Surrogate-model predictions (not simulated directly)

According to ML-r2SCAN, rhombohedral Hf₂MnGe₃ in No. 166 (remark: probably metallic, and in good metals electrons carry most of the heat) has a minimum lattice thermal conductivity of 0.84 W m-1 K-1. According to ML-r2SCAN, monoclinic Li₄SeO₅ in No. 15 has a minimum lattice thermal conductivity of 1.76 W m-1 K-1. At the ML-r2SCAN+rVV10 level, triclinic H₂₀C₃S₆N₉ in No. 1 shows a minimum lattice thermal conductivity of 0.93 W m-1 K-1. According to ML-r2SCAN+rVV10, monoclinic CuMnYTe₃ in No. 8 has a minimum lattice thermal conductivity of 0.422 W m-1 K-1. According to ML-r2SCAN, monoclinic Sr₃Y₂Ga₉Hg₆ in No. 6 (remark: probably metallic, and in good metals electrons carry most of the heat) has a minimum lattice thermal conductivity of 0.483 W m-1 K-1. At the ML-r2SCAN level, monoclinic Na₂CuZnF₆ in No. 14 shows a minimum lattice thermal conductivity of 1.18 W m-1 K-1. At the ML-r2SCAN level, CsSc5Ge5Te12 in P2/m shows a minimum lattice thermal conductivity of 0.387 W m-1 K-1. At the ML-r2SCAN level, tetragonal Dy₆Cd₉Co₄Ni in No. 87 (remark: probably metallic, and in good metals electrons carry most of the heat) shows a minimum lattice thermal conductivity of 0.534 W m-1 K-1. According to ML-r2SCAN, orthorhombic Y₃PdPt₂AlSn₂ in No. 38 (remark: probably metallic, and in good metals electrons carry most of the heat) has a minimum lattice thermal conductivity of 0.671 W m-1 K-1. According to ML-r2SCAN, orthorhombic Ti₅InAl₆ in No. 71 (remark: probably metallic, and in good metals electrons carry most of the heat) has a minimum lattice thermal conductivity of 1.35 W m-1 K-1. According to ML-r2SCAN, ZrTi3Pt2P2 in P3m1 (remark: probably metallic, and in good metals electrons carry most of the heat) has a minimum lattice thermal conductivity of 0.97 W m-1 K-1. At the ML-r2SCAN level, HfHg2 in P6/mmm (remark: probably metallic, and in good metals electrons carry most of the heat) shows a minimum lattice thermal conductivity of 0.475 W m-1 K-1. According to ML-r2SCAN+rVV10, tetragonal ordered Sr₀.₅Ca₀.₅Se in No. 123 has a minimum lattice thermal conductivity of 0.628 W m-1 K-1. At the ML-r2SCAN level, cubic ScMgRu in No. 204 (remark: probably metallic, and in good metals electrons carry most of the heat) shows a minimum lattice thermal conductivity of 0.86 W m-1 K-1. At the ML-r2SCAN level, trigonal Hf₃Co₄Si₄ in No. 164 (remark: probably metallic, and in good metals electrons carry most of the heat) shows a minimum lattice thermal conductivity of 1.22 W m-1 K-1. At the ML-r2SCAN level, tetragonal Rh₂VGe in No. 139 (remark: probably metallic, and in good metals electrons carry most of the heat) shows a minimum lattice thermal conductivity of 1.15 W m-1 K-1.